ML-r²SCAN gives a neutral vacant N site (Va_{N}) in La2Th3H14C3N8 [P21] (nitrogen chemical potential at its upper limit) an energy of formation of 2.3 eV. ML-r²SCAN predicts that a neutral vacant O site (Va_{O}) in Sr9Li6Ac3Zr6Bi6O38 [P1] (oxygen chemical potential at its upper limit) has an energy of formation of 1.9 eV. ML-r²SCAN predicts that a neutral O vacancy in MgGaO(BO3) [Pnma] (O-rich) has an energy of formation of 5.7 eV. ML-r²SCAN+rVV10 gives a neutral Cs vacancy in Cs9SbPo3 [Pm-3m] (Cs-rich) an energy of formation of 1.2 eV. ML-r²SCAN predicts that a neutral vacant O site (Va_{O}) in Ag2Nb3O10 [P21/c] (oxygen chemical potential at its upper limit) has an energy of formation of 0.3 eV. ML-r²SCAN+rVV10 predicts that a neutral vacant Te site (Va_{Te}) in Rh2PdTe6 [P21/c] (tellurium chemical potential at its upper limit) has an energy of formation of 1.8 eV. ML-r²SCAN predicts that a neutral vacant O site (Va_{O}) in Cs2Mg(SeO3)2 [R-3m] (oxygen chemical potential at its upper limit) has an energy of formation of 3.0 eV. ML-r²SCAN gives a neutral vacant Sn site (Va_{Sn}) in ScCr2SnTe4Rh2 [Aea2] (tin chemical potential at its upper limit) an energy of formation of 1.5 eV. ML-r²SCAN gives a neutral vacant O site (Va_{O}) in Ba2WO4 [I4/mmm] (oxygen chemical potential at its upper limit) an energy of formation of 5.9 eV. ML-r²SCAN+rVV10 predicts that a neutral Pt vacancy in Pt2As3 [R-3m] (Pt-rich) has an energy of formation of 2.4 eV. ML-r²SCAN gives a neutral vacant Sc site (Va_{Sc}) in ScZr4Te8 [R-3m] (scandium chemical potential at its upper limit) an energy of formation of 2.1 eV. ML-r²SCAN gives a neutral H vacancy in Li4PuO4(OH)3·2H2O [P-1] (H-rich) an energy of formation of 2.9 eV. ML-r²SCAN predicts that a neutral vacant O site (Va_{O}) in BaCaOsO6 [P312] (oxygen chemical potential at its upper limit) has an energy of formation of 1.4 eV. ML-r²SCAN gives a neutral vacant Mo site (Va_{Mo}) in Ga2MoO6 [P212121] (molybdenum chemical potential at its upper limit) an energy of formation of 13.2 eV. ML-r²SCAN gives a neutral vacant C site (Va_{C}) in Al3AgC [Pm-3m] (carbon chemical potential at its upper limit) an energy of formation of 1.5 eV. ML-r²SCAN predicts that a neutral V vacancy in Ba2V2O7 [P-1] (V-rich) has an energy of formation of 11.5 eV.